At the ML-r2SCAN level, a (101) slab of Si2GaSb (space group I-42d) shows a surface energy σ of 0.9 J m⁻².
According to ML-HSE06, Mg4Zn12SeS15 (space group R3m) has an estimated band gap of 3.3 eV.
According to an ML model of the study of a defect (r2SCAN, against HSE06's band edges), an interstitial Ba atom (Ba_i) in MgHgSi2As4 (space group I-4) (remark: further charges may be stable) has a mid-gap defect formation energy in the most favourable chemical-potential limit of 4.3 eV.
At the ML-r2SCAN with hybrid band edges level, Al0.7Pr0.3O1.5/4H-SiC (remark: a learned potential made the glass; this method failed a lab check; 4f levels left out) shows a CBO (Al0.7Pr0.3O1.5 relative to 4H-SiC) of 0.9 eV.
At the ML-r2SCAN level, a (100) slab of VPd2 (space group Cmcm) shows a vacuum work function of 4.6 eV.
According to ML-r2SCAN, amorphous Al–Si–Se (8 at.% Al, 8 at.% Si and 84 at.% Se) (remark: a learned potential made the glass) has a low-frequency dielectric constant of 8.
At the ML-HSE06 level, a (100) slab of CaSiO3 (space group I4/mcm) (from the bulk band edges) shows an ionization potential (IP) of 7.8 eV.
At the ML-r2SCAN+rVV10 with HSE06 band edges level, the W(110)–spinel-structured MgGa2O4(001) interface shows an n-type Schottky barrier height of 1.2 eV.
According to ML-r2SCAN+rVV10, a (0001) slab of In3BSe6 (space group P31m) has a surface energy σ of 0.1 J m⁻².
At the ML-r2SCAN level, Hf2MgCo5Ge3 (space group P4/nmm) shows an estimated band gap of 0.0 eV.
At the ML-r2SCAN+rVV10 level, amorphous Hf-Lu-O-N (cation ratio Hf:Lu = 90:10, N/(N+O) = 0.43) (remark: a learned potential made the glass) shows an E_form of -2.8 eV atom⁻¹.
At the ML-r2SCAN level, a neutral Y vacancy in YRh3Ga2 (space group Imma) (Y-rich) shows a formation energy E_f of 4.1 eV.
According to an ML model of a learned potential, amorphous Al-Si-Sc-O-N (cation ratio Al:Si:Sc = 36:35:29, N/(N+O) = 0.23) has a ρ of 3.1 g/cm³.
At the ML-r2SCAN level, a (0001) slab of Gd2HfN3 (space group P-3m1) shows a surface energy σ of 2.0 J m⁻².
According to ML-r2SCAN+U, Ca2Hf3TiMn2O12 (space group P-1) has a ΔEf of -3.3 eV atom⁻¹.
At the ML-r2SCAN+rVV10 level, CsCl-type NdCd(110) deposited on trigonal BaMg2P2(0001) (remark: this method failed a lab check) shows a work of separation of 1.3 J m⁻².